Surrogate-model predictions

- R-3m CuCrO2(11-20) on I4/mcm BaTe2(112): estimated r2SCAN+rVV10 W_sep 0.86 J/m^2